# Surrogate-model predictions for possibly hypothetical materials (not first-principles results)

Calculations on a (001)-oriented Cd3Sb6Mo2W2I14 surface (P-4m2) with ML-r2SCAN yield an ionization potential of 5.09 eV.
With ML-r2SCAN+rVV10, we obtain for P63/mmc InSe(0001) on P42/mnm MgF2(110) (remark: this method failed a lab check) a work of separation of 0.22 J/m².
With ML-r2SCAN+rVV10, we obtain for KBr(110) (rock salt structure) with an Al3Sc(111) overlayer (remark: this method failed a lab check) a work of separation of 0.38 J/m².
With ML-HSE06, we obtain for KEr(SO4)2 (potassium erbium bis(sulfate)) (P21/c) (remark: 4f levels left out) an estimated band gap of 7.97 eV.
Calculations on CaF2(111) (fluorite structure) with a Sr(001) overlayer with ML-r2SCAN+rVV10 with HSE06 band edges yield an electron barrier of 1.48 eV.
With ML-r2SCAN+U and HSE06, we obtain for CuSiO3 (P63/mmc) an electronic permittivity of 2.92.
With an ML model of the study of adsorption in HSE06+D4 (starting from r2SCAN's structures), we obtain for a (02-1)-oriented AgGa6Al surface (P-1) an adsorption energy of H by HSE06+D4 of 0.03 eV.
Calculations on a-Ga0.8Sn0.2O1.6 in contact with 4H-SiC with ML-r2SCAN with hybrid band edges (remark: a learned potential made the glass; this method failed a lab check) yield an electron barrier of -1.49 eV.